Estimates, from a fitted model

# ML-estimated high-frequency dielectric constant
Mg<sub>3</sub>Ga<sub>6</sub>Co<sub>2</sub>Se<sub>6</sub>S<sub>8</sub> = 5.7
Ta<sub>0.05</sub>Se<sub>2</sub>Mo<sub>0.95</sub> = 13.5
Cd<sub>0.88</sub>Cu<sub>0.12</sub>O = 5.3
ZnFe1.79Ga0.21O4 = 4.78
HgGa2O4 = 4.11
K<sub>4</sub>Na<sub>2</sub>Mg<sub>3</sub>Be<sub>6</sub>Sb<sub>8</sub> = 8.6
Ba<sub>2</sub>Lu<sub>2</sub>Si<sub>2</sub>NiS<sub>10</sub> = 5.2
Cu<sub>2</sub>ZnSnS<sub>0.69</sub>Se<sub>3.31</sub> = 8.7
Li<sub>4</sub>La<sub>2</sub>Te<sub>2</sub>C<sub>3</sub>O<sub>17</sub> = 3.14
Mn<sub>3</sub>Si<sub>2</sub>C<sub>6</sub>O<sub>16</sub> = 2.73
ordered Zr<sub>0.4</sub>Ti<sub>0.6</sub>F<sub>4</sub> = 2.48
AsP<sub>3</sub>O<sub>7</sub> = 2.80
TmP2Cl9 = 3.22
RbSbO3 = 2.96
aluminum monoselenide [P-6m2] = 6.3
Ba<sub>3</sub>AlCd<sub>9</sub>As<sub>6</sub>P<sub>3</sub> = 11.6
TbGdO<sub>3</sub> = 4.19
Ge<sub>4</sub>Sb<sub>8</sub>Se<sub>5</sub>S<sub>11</sub> = 13.5
Sc2Sb3N7 = 7.4
In<sub>0.05</sub>Ga<sub>0.95</sub>N = 5.1
Dy3Fe3MoO12 = 4.94
CuH2 = 6.5
CrAsSe<sub>3</sub> = 12.3
Sr<sub>2</sub>Mg<sub>2</sub>Fe<sub>12</sub>O<sub>22</sub> = 4.83